Surrogate-model predictions

Q: What does surrogate r2SCAN+rVV10 give for Zn(0001) covered by CuAl(10-1)?
A: The work of separation is 1.82 J/m².

Task: estimate the surrogate r2SCAN+rVV10 result for Fd-3m Ag2MoO4(111) on F-43m BAs(111)B.
Answer: work of separation 1.57 J/m²

Task: estimate the surrogate r2SCAN+rVV10 result for Na2O(110) covered by Ti(10-11) (remark: this method failed a lab check: work of separation).
Answer: work of separation 2.13 J/m²

Task: estimate the surrogate r2SCAN+rVV10 result for Ti2AlC(0001) covered by Pd3S(111).
Answer: work of separation 4.43 J/m²

Q: What does surrogate r2SCAN+rVV10 give for BaCO3(101) covered by TiGa3(001) (remark: this method failed a lab check: work of separation)?
A: The work of separation is 0.74 J/m².

Q: What does surrogate r2SCAN+rVV10 give for ScS(100) covered by YCu5(0001)?
A: The work of separation is 1.45 J/m².

Task: estimate the surrogate r2SCAN+rVV10 result for Nb2Se(100) covered by HfGe2(010).
Answer: work of separation 2.12 J/m²

Q: What does surrogate r2SCAN+rVV10 give for Mo2N(001) covered by TiRe(100)?
A: The work of separation is 6.56 J/m².

Task: estimate the surrogate r2SCAN+rVV10 result for ZnGa2O4(110) covered by AcH2(110) (remark: this method failed a lab check: work of separation).
Answer: work of separation 2.75 J/m²

Task: estimate the surrogate r2SCAN+rVV10 result for TlBr(110) covered by AlF3(10-14).
Answer: work of separation 0.54 J/m²

Q: What does surrogate r2SCAN+rVV10 give for Fd-3m ZrW2(110) on P63/mmc Zn(10-10)?
A: The work of separation is 3.53 J/m².

Q: What does surrogate r2SCAN+rVV10 give for Pm-3m MgPd(110) on Pnnm Ti2Se(100)?
A: The work of separation is 2.25 J/m².

Q: What does surrogate r2SCAN+rVV10 give for Rh(111) on an YPO4(100) (zircon type) substrate (remark: this method failed a lab check: a work of adhesion's change between two substrates)?
A: The work of separation is 0.9 J/m².

Task: estimate the surrogate r2SCAN+rVV10 result for Dy(10-10) covered by V3Sn(100).
Answer: work of separation 2.9 J/m²

Q: What does surrogate r2SCAN+rVV10 give for RbAlF4(001) covered by Nb3Sn(110) (remark: this method failed a lab check: work of separation)?
A: The work of separation is 0.21 J/m².

Task: estimate the surrogate r2SCAN+rVV10 result for HoTl(110) covered by YbHg(110).
Answer: work of separation 2.03 J/m²

Q: What does surrogate r2SCAN+rVV10 give for Ni2Ge(001) covered by V3S(101)?
A: The work of separation is 3.65 J/m².

Q: What does surrogate r2SCAN+rVV10 give for Rh(001) on a NbC(001) (rock salt type) substrate (remark: this method has passed no lab check, and failed one on pairs that react)?
A: The work of separation is 3.87 J/m².

Task: estimate the surrogate r2SCAN+rVV10 result for Ra(110) covered by Ni3C(01-12).
Answer: work of separation 2.1 J/m²

Task: estimate the surrogate r2SCAN+rVV10 result for Pm-3m YPd3(100) on P63/mmc PtSb(10-10).
Answer: work of separation 2.35 J/m²

Q: What does surrogate r2SCAN+rVV10 give for KH(110) covered by monoclinic Al2O3(100)?
A: The work of separation is 0.86 J/m².

Q: What does surrogate r2SCAN+rVV10 give for RbAu(110) covered by PtS(101)?
A: The work of separation is 1.02 J/m².

Task: estimate the surrogate r2SCAN+rVV10 result for YTaO4(010) covered by hexagonal CdS(10-10).
Answer: work of separation 0.6 J/m²

Task: estimate the surrogate r2SCAN+rVV10 result for ScN(100) covered by Ni3S2(01-12) (remark: this method failed a lab check: work of separation).
Answer: work of separation 1.79 J/m²

Task: estimate the surrogate r2SCAN+rVV10 result for GdVO4(110) covered by Ta3B2(100) (remark: this method failed a lab check: work of separation).
Answer: work of separation 2.18 J/m²

Task: estimate the surrogate r2SCAN+rVV10 result for tetragonal HfO2(100) covered by Sb2Te3(0001).
Answer: work of separation 0.47 J/m²

Task: estimate the surrogate r2SCAN+rVV10 result for Ru(0001) on a Ta2C(0001) (anti-CdI2 type) substrate (remark: this method has passed no lab check, and failed one on pairs that react).
Answer: work of separation 6.14 J/m²

Q: What does surrogate r2SCAN+rVV10 give for Fe(110) covered by PtCoO2(0001)?
A: The work of separation is 5.94 J/m².

Task: estimate the surrogate r2SCAN+rVV10 result for BaPd(010) covered by TaMoN(001).
Answer: work of separation 0.92 J/m²

Q: What does surrogate r2SCAN+rVV10 give for monoclinic HfO2(10-1) covered by Cu2HgSiSe4(010)?
A: The work of separation is 0.64 J/m².

Q: What does surrogate r2SCAN+rVV10 give for Co2FeAl(100) covered by Ta2Ni(211)?
A: The work of separation is 5.55 J/m².

Q: What does surrogate r2SCAN+rVV10 give for Fd-3m ZrMo2(111) on Fm-3m HgF2(100) (remark: this method failed a lab check: work of separation)?
A: The work of separation is 5.31 J/m².